## Cu3 S4 V1 (No. 215), H_i
ML-r²SCAN with HSE06 band edges results
remark: further charges may be stable
(0/-1) CTL above the VBM: 1.7 eV

## Ga4 Hg1 O1 P4 (No. 160), Ni_Ga
ML-HSE06 results
remark: further charges may be stable
(0/-1) CTL above the VBM: 0.2 eV

## Cd1 F6 Sn1 (No. 148), Mn_Sn
ML-HSE06 results
remark: further charges may be stable
(0/-1) CTL above the VBM: 3.9 eV

## Ba3 Cl1 O10 P3 (No. 29), N_P
ML-HSE06 results
remark: further charges may be stable
(0/-1) CTL above the VBM: 3.6 eV

## Ba1 N7 Si4 Y1 (No. 186), N_Si
ML-r²SCAN with HSE06 band edges results
remark: further charges may be stable
(0/-1) CTL above the VBM: 2.5 eV

## Ba5 N6 Sn2 (No. 12), N_i
ML-r²SCAN with HSE06 band edges results
remark: further charges may be stable
(0/-1) CTL above the VBM: 1.5 eV

## GaAlSb2 (I-42d), Mg on Ga's site
ML-HSE06 results
remark: further charges may be stable
(0/-1) CTL above the VBM: 0.0 eV

## Cu1 S2 Sc1 (No. 156), Ba_Sc
ML-r²SCAN with HSE06 band edges results
remark: further charges may be stable
(0/-1) CTL above the VBM: 0.0 eV